These calculated values have been blurred a little, so none is exact

crystal; space group; system; theory; remark; result
α-Al2O3; R-3c, no. 167; Ge_Al–C_O center; approximate HSE; -; binding energy for neutral defects (> 0 is attractive) 3.99 eV
ordered Hf0.5Zr0.5O2; Pc, no. 7; Ta_Hf–Sc_Hf center, alloy in an ordered configuration; approximate HSE; "some electrons of Sc_Hf–Ta_Hf(-5) may be the host's own; some electrons of Ta_Hf(-4) may be the host's own"; binding energy for Sc_Hf′ + Ta_Hf′′′′ -> (Sc_Hf-Ta_Hf)′′′′′ (> 0 is attractive) 0.07 eV
α-quartz SiO2; P3221; Mg on Si's site next to N on O's site; approximate HSE; "Mg_Si–N_O(-3) may not be converged; Mg_Si–N_O can rearrange into a lower defect"; binding energy for Mg_Si′′ + N_O′ -> (Mg_Si-N_O)′′′ (> 0 is attractive) -2.13 eV
α-BeO; -; Li_Be–F_O center; approximate HSE; -; binding energy for F_O′ + Li_Be′ -> (F_O-Li_Be)′′ (> 0 is attractive) -0.53 eV